ML-r2SCAN gives Na3Nb3MoO12 (space group No. 148) (T = 300 K) a lattice contribution to thermal conductivity in the isotopically pure limit of 1.68 W m⁻¹ K⁻¹.
ML-r2SCAN predicts that SrLaCuAlO5 (space group Cm) (at 300 K) has a lattice contribution to thermal conductivity in the isotopically pure limit of 2.82 W m⁻¹ K⁻¹.
ML-r2SCAN predicts that Ra6SrTh(LaO3)6 (space group R-3) (temperature: 300) has a direction-averaged phonon thermal conductivity of the isotopically pure crystal at 300 K from the Boltzmann transport equation with r2SCAN of 1.25 W m⁻¹ K⁻¹.
ML-r2SCAN predicts that Mg3TlAs3 (space group P63/m) (at 300 K) has a lattice contribution to thermal conductivity in the isotopically pure limit of 1.07 W m⁻¹ K⁻¹.
ML-r2SCAN predicts that Ca3Te2Ru3WO18 (space group Pmmm) (at 300 K) has a lattice contribution to thermal conductivity in the isotopically pure limit of 6.5 W m⁻¹ K⁻¹.
ML-r2SCAN predicts that SrCa5Ge3O10 (space group No. 6) has a direction-averaged phonon thermal conductivity of the isotopically pure crystal at 300 K from the Boltzmann transport equation with r2SCAN of 2.55 W m⁻¹ K⁻¹.
ML-r2SCAN predicts that GeAs2O7 (space group No. 167) has a direction-averaged phonon thermal conductivity of the isotopically pure crystal at 300 K from the Boltzmann transport equation with r2SCAN of 7.3 W m⁻¹ K⁻¹.
ML-r²SCAN+rVV10 gives Ba2BeSe3 (space group No. 164) (T = 300 K) a lattice contribution to thermal conductivity in the isotopically pure limit of 1.43 W m⁻¹ K⁻¹.
ML-r2SCAN gives AgCuS (space group I41) (at 300 K) a lattice contribution to thermal conductivity in the isotopically pure limit of 0.71 W m⁻¹ K⁻¹.
ML-r²SCAN+U gives NiAu2ZrO4 (space group C2/c) (at 300 K) a lattice contribution to thermal conductivity in the isotopically pure limit of 7.4 W m⁻¹ K⁻¹.
ML-r²SCAN+rVV10 predicts that Ba2PdSe (space group No. 166) (T = 300 K) has a lattice contribution to thermal conductivity in the isotopically pure limit of 2.33 W m⁻¹ K⁻¹.
ML-r2SCAN gives CaGe7P10 (space group No. 1) (T = 300 K) a lattice contribution to thermal conductivity in the isotopically pure limit of 1.79 W m⁻¹ K⁻¹.